These calculated values have been blurred a little, so none is exact

approximate HSE06 gives the nearest-neighbour pair of C occupying one Ga site and a single Si atom replacing Ga in wurtzite GaN a binding energy (attraction positive) for C_Ga(+1) + Si_Ga(+1) + e⁻ → C_Ga–Si_Ga(+1) of 0.44 eV.